Estimates for ideal, clean interfaces

GaPO4(01−12)–Pb(001) interface
functional: ML-r2SCAN+rVV10
remark: this method failed a lab check: a work of adhesion's change between two substrates
ideal work of separation: 0.33 J/m2

orthorhombic Pt2Ge3(100) on top of hexagonal Ta2AlC(0001)
functional: ML-r2SCAN+rVV10
ideal work of separation: 4.04 J/m2

tetragonal TiAl3(001) on top of fcc Rh(111)
functional: ML-r2SCAN+rVV10
ideal work of separation: 5.19 J/m2

L12 CuAu3(100) on top of orthorhombic SrHfO3(101)
functional: ML-r2SCAN+rVV10
remark: this method failed a lab check: work of separation
ideal work of separation: 1.44 J/m2

cubic SrCl2(111) on top of trigonal MgO2H2(0001)
functional: ML-r2SCAN+rVV10
ideal work of separation: 0.19 J/m2

hexagonal Mg(0001) on top of hexagonal YB2(10-11)
functional: ML-r2SCAN+rVV10
ideal work of separation: 1.53 J/m2

tetragonal NbP(103) on top of hexagonal WB2(0001)
functional: ML-r2SCAN+rVV10
ideal work of separation: 4.39 J/m2

orthorhombic Rb2S3(110) on top of hexagonal LiO(10-10)
functional: ML-r2SCAN+rVV10
ideal work of separation: 0.58 J/m2